# Approximate values from a learned model for possibly hypothetical materials

With ML-DFT (r2SCAN), we obtain for orthorhombic Ca₆Zn₅Ga (Cmmm, No. 65) an enthalpy of formation of -0.27 eV atom⁻¹.

Calculations on AlGaSb2 (I-42d) with ML-hybrid DFT (HSE06) yield an enthalpy of formation of -0.24 eV atom⁻¹.

Calculations on Ni2(SO4)3 (C2/c) with ML-r2SCAN+U yield an enthalpy of formation of -1.27 eV atom⁻¹.

Calculations on hexagonal Ta₁₄Mn₂CrSi₂ (P6̄2m, No. 189) with ML-DFT (r2SCAN) yield an enthalpy of formation of -0.16 eV atom⁻¹.

With ML-DFT (r2SCAN), we obtain for tetragonal CoRh₃Y₄ (P4/mmm, No. 123) an enthalpy of formation of -0.73 eV atom⁻¹.

Calculations on DyMg2Ti8N11 (I4/m) with ML-DFT (r2SCAN) yield an enthalpy of formation of -1.78 eV atom⁻¹.

Calculations on Sr3GdZr3Si3Pd2 (P-3m1) with ML-r2SCAN+rVV10 yield an enthalpy of formation of -0.62 eV atom⁻¹.

Calculations on monoclinic CsNa₂Hf₆N₉ (C2/m, No. 12) with ML-DFT (r2SCAN) yield an enthalpy of formation of -1.58 eV atom⁻¹.

Calculations on Hg4PbBi3 (I4/mmm) with ML-DFT (r2SCAN) yield an enthalpy of formation of 0.08 eV atom⁻¹.

Calculations on Ce2AuTa2O (C2/m) with ML-DFT (r2SCAN) yield an enthalpy of formation of -1.11 eV atom⁻¹.

With ML-r2SCAN+rVV10, we obtain for Na2NiOF2 (P4/nmm) an enthalpy of formation of -2.33 eV atom⁻¹.

With ML-r2SCAN+rVV10, we obtain for triclinic Si₁₅H₁₃F₂NO₄ (P1̄, No. 2) an enthalpy of formation of -0.69 eV atom⁻¹.